Machine-learning estimates, not calculations

Calculations on the hexagonal Yb3Si5(10-11)/hexagonal MoS2(0001) interface with ML-predicted r²SCAN+rVV10 (remark: this method failed a lab check: work of separation) yield a work of separation of 0.86 J/m².

Calculations on Pm-3m YZn(100) on I4/mmm Y2BiO2(103) with ML-predicted r²SCAN+rVV10 yield a work of separation of 1.83 J/m².

With ML-predicted r²SCAN+rVV10, we obtain for Fd-3m Bi2Ru2O7(110) on Pm-3m ZrRu(110) a work of separation of 4.13 J/m².

Calculations on the rhombohedral LaAlO3(10-14)/cubic KMgF3(110) interface with ML-predicted r²SCAN+rVV10 yield a work of separation of 2.55 J/m².